Surrogate-model predictions

## P6/mmm YCo5(10-10) on P42/mmc PtS(112)
surrogate r2SCAN+rVV10 results
remark: this method failed a lab check: work of separation
work of separation: 3.52 J/m²

## NiAl (110) on UO3 (110)
surrogate r2SCAN+rVV10 results
remark: this method failed a lab check: work of separation
work of separation: 1.65 J/m²

## MoSi2 (001) on Nb2Se (001)
surrogate r2SCAN+rVV10 results
work of separation: 1.76 J/m²

## Pd (001)/rock salt-type LiCl (110)
surrogate r2SCAN+rVV10 results
remark: this method failed a lab check: a work of adhesion's change between two substrates
work of separation: 0.76 J/m²

## KrF2 (112) on tetragonal GeO2 (100)
surrogate r2SCAN+rVV10 results
work of separation: 0.41 J/m²

## Rh (111)/anti-anatase-type Mo2N (100)
surrogate r2SCAN+rVV10 results
remark: this method has passed no lab check, and failed one on pairs that react
work of separation: 4.19 J/m²

## Fm-3m NiSi2(111) on Fm-3m ScSe(100)
surrogate r2SCAN+rVV10 results
work of separation: 1.58 J/m²

## Fm-3m ErAs(100) on Fm-3m HfC(100)
surrogate r2SCAN+rVV10 results
work of separation: 1.17 J/m²

## Tl(0001) on Ta2Si(112) (CuAl2 structure)
surrogate r2SCAN+rVV10 results
remark: this method has passed no lab check, and failed one on pairs that react
work of separation: 1.76 J/m²

## P-62m Pd2Ge(11-21) on I4/mcm CuAl2(211)
surrogate r2SCAN+rVV10 results
work of separation: 2.63 J/m²

## PdHg (110) on ThSe (100)
surrogate r2SCAN+rVV10 results
work of separation: 1.6 J/m²

## Fd-3m SrPd2(100) on I4/mmm SrGa4(112)
surrogate r2SCAN+rVV10 results
work of separation: 2.15 J/m²

## Mg3Sb2 (10-11) on LaOF (101)
surrogate r2SCAN+rVV10 results
work of separation: 0.77 J/m²

## HfH2 (112) on Ru (10-10)
surrogate r2SCAN+rVV10 results
work of separation: 3.67 J/m²

## Nb3Al2C (100) on Si2N2O (110)
surrogate r2SCAN+rVV10 results
remark: this method failed a lab check: work of separation
work of separation: 2.75 J/m²

## V (100) on Ta2B (001)
surrogate r2SCAN+rVV10 results
work of separation: 5.39 J/m²

## CaAg (001) on HgIn (10-14)
surrogate r2SCAN+rVV10 results
work of separation: 1.78 J/m²

## Pm-3m TiRe(111) on Fm-3m Li2Te(111)
surrogate r2SCAN+rVV10 results
remark: this method failed a lab check: work of separation
work of separation: 1.7 J/m²

## YGe3 (010) on Ru5Si3 (110)
surrogate r2SCAN+rVV10 results
work of separation: 4.07 J/m²

## LaPt2 (111) on NdCd (111)
surrogate r2SCAN+rVV10 results
work of separation: 3.18 J/m²

## ZrSi2 (021) on Pb2ZrTiO6 (100) [perovskite (110)]
surrogate r2SCAN+rVV10 results
remark: this method failed a lab check: work of separation
work of separation: 1.7 J/m²

## NiGe (101) on Cu2CdGeSe4 (001)
surrogate r2SCAN+rVV10 results
remark: this method failed a lab check: work of separation
work of separation: 1.17 J/m²

## P-3m1 Ni2In3(0001) on Pbam Y4C5(010)
surrogate r2SCAN+rVV10 results
work of separation: 2.26 J/m²

## CaCrO4 (101) on Rb2ZnCl4 (011)
surrogate r2SCAN+rVV10 results
work of separation: 0.48 J/m²